Q: What does ML-r2SCAN with HSE06 band edges give for oxygen replacing selenium (O<sub>Se</sub>) in ZnRh<sub>2</sub>Se<sub>4</sub> (Fd-3m, cubic) (in the growth environment that most promotes this defect) (remark: further charges may be stable)?
A: The defect formation energy with E<sub>F</sub> halfway between the VBM and CBM is 1.32 eV.

Q: What does ML-r2SCAN+rVV10 give for Na3CaAgSb2 (Ima2)?
A: The compression modulus is 32.2 GPa.